Calculated results with some random noise added

monoclinic zirconium dioxide, diffusion of the C_O-Vac_O complex, net charge 0 / approximate DFT-HSE06 / migration energy along [0 1 0]: 3.04 eV
rock-salt magnesium oxide, nitrogen-nitrogen pair (NO–NO) / approximate DFT-HSE06 (remark: N_O–N_O(+4) may not be converged) / complex binding energy (positive means attraction) for (N_O–N_O)⁴⁺ formed from N_O¹⁺ + N_O³⁺: 3.92 eV
silicon-I, gold-fluorine pair (Au_Si–Fᵢ) / approximate DFT-HSE06 / transition level ε(1+/2+) measured from the VBM: 0.67 eV
alpha-aluminum oxide (space group R3̄c), carbon-fluorine pair (CAl–FO) / approximate DFT-HSE06 (remark: C_Al–F_O can rearrange into a lower defect) / complex binding energy (positive means attraction) for (C_Al–F_O)¹⁺ formed from C_Al⁰ + F_O¹⁺: 1.26 eV
monoclinic hafnia, fluorine-vacancy pair (FO–VHf) / approximate DFT-HSE06 (remark: the host may rearrange around F_O–v_Hf(-1)) / transition level ε(3−/1−) measured down from the CBM: 4.43 eV
beta-Ga2O3 (space group C2/m), C on O's site next to Mg on Ga's site / approximate DFT-HSE06 (remark: the host may rearrange around C_O–Mg_Ga(+1)) / transition level ε(0/1+) measured from the VBM: 3 eV
α-quartz silica, aluminum-magnesium pair (AlSi–MgSi) / approximate DFT-HSE06 (remark: the host may rearrange around Al_Si–Mg_Si(+1); the host may rearrange around Mg_Si(+1); a lower state of Mg_Si(+1) may be missing) / complex binding energy (positive means attraction) for (Al_Si–Mg_Si)¹⁺ formed from Al_Si⁰ + Mg_Si¹⁺: 2.22 eV
wurtzite beryllium oxide (space group P6₃mc), fluorine-fluorine pair (FO–FO) / approximate DFT-HSE06 / complex binding energy (positive means attraction) for (F_O–F_O)²⁺ formed from F_O¹⁺ + F_O¹⁺: -0.49 eV
zinc-blende boron arsenide, migration of the fluorine interstitial, singly negative / approximate DFT-r2SCAN / migration barrier for 3D percolation: 1 eV
zinc-blende gallium phosphide (space group F4̄3m), silicon-vacancy pair (SiGa–VGa) / approximate DFT-HSE06 (remark: Si_Ga–v_Ga can rearrange into a lower defect; v_Ga can rearrange into a lower defect) / complex binding energy (positive means attraction) for (Si_Ga–Vac_Ga)¹⁻ formed from Si_Ga¹⁺ + Vac_Ga²⁻: 0.81 eV
wurtzite GaN (space group P63mc), Ca on Ga's site next to Fe on Ga's site / approximate DFT-HSE06 / complex binding energy (positive means attraction) for Fermi level in the middle of the gap: -0.41 eV
2H-tungsten disulfide, molybdenum-oxygen pair (MoW–OS) / approximate DFT-HSE06 / complex binding energy (positive means attraction) for neutral defects: -0.08 eV